Estimates, from a fitted model

For each compound: ML-estimated compression modulus [gigapascals]; ML-estimated hardness [GPa]; ML-estimated total thermal conductivity [W/(m K)]; ML-estimated highest phonon frequency [cm⁻¹]; ML-estimated linear thermal expansion coefficient [10⁻⁶ K⁻¹]
CuF: 62, 1.28, 2.26, 282, 10
La0.8Sm0.2LuO3: 156, 8.5, 1.95, 646, 9
Bi7K2BS13: 28.9, 1.21, 0.51, 577, 20
Tb2HO6: 111, 5.3, 3.23, 1944, 14
SrMn0.2Al0.8O3 (space group Pnma): 127, 8.8, 3.95, 813, 10
O8PdSe2 (space group C2/m): 29.9, 4.34, 6.6, 912, 17
Tb2C2O7: 117, 4.98, 2.02, 1527, 12
NiH4SO6 (space group C2/c): 48.6, 2.84, 3.01, 3150, 18
F2: 4.01, 0.52, 2.33, 1108, 44
TiAlNa (space group P63/mmc): 40.6, 2.78, 11.0, 343, 21
Ho5P3: 83, 4.49, 7.8, 294, 11
Fe4O13Rb14: 39.2, 1.67, 1.26, 588, 24
Zn4As3: 63, 2.97, 2.13, 257, 14
CaH4C2S2N2Se2: 14.6, 1.59, 1.50, 2892, 21
Ce2Bi0.04Sb0.96: 53, 2.50, 2.51, 142, 13
BeGeP2: 93, 12.0, 56, 602, 5.1
PdTaO4 (space group Pmn21): 188, 10.8, 7.4, 821, 4.9
PtCoTeO6: 176, 8.3, 8.8, 735, 7.6
VCaNdO: 67, 3.59, 2.77, 434, 13
Fe2.925Ca0.081Mg0.069Ga0.19Al1.71Si3O12: 179, 13.6, 4.04, 1012, 5.4
FeGeS3: 39.4, 2.89, 3.09, 432, 13
LuF: 83, 5.7, 8.0, 302, 15
Ge3Br10: 8.2, 0.53, 0.97, 308, 33
LaLiCl4: 36.0, 0.93, 1.46, 273, 22
RuLa2S5: 79, 3.70, 1.45, 384, 12
SbSeCl: 25.5, 0.71, 1.10, 261, 23
Mn6Ho4Eu8O23: 135, 7.9, 3.52, 606, 8
V3Ta2Er2H3O14: 151, 9.0, 2.61, 1619, 9
AuBrO: 38.5, 1.90, 2.37, 608, 17
WNiSr2S6: 61, 3.10, 1.03, 444, 15
Li2VSe0.06O2.94: 87, 6.1, 2.72, 776, 17
Ca7Hg3Ba2O14: 88, 4.61, 1.73, 598, 14